Estimated by a model fitted to DFT

polar orthorhombic HfO2, lithium at a hafnium site next to an extra, interstitial hydrogen atom / ML-predicted HSE06 (remark: shallow levels aren't counted) / ε(0/-2) − E_V 1.46 eV
α-Al2O3, Te at a site normally held by O with Be occupying one Al site as its nearest neighbour / estimated HSE06 (remark: shallow levels aren't counted) / (+1/0) level measured from the valence band maximum 2.36 eV
low quartz (SiO2), S on the O site beside Na at a Si site / ML-HSE06 (remark: shallow levels aren't counted) / ε(+2/+1) − E_V 2.11 eV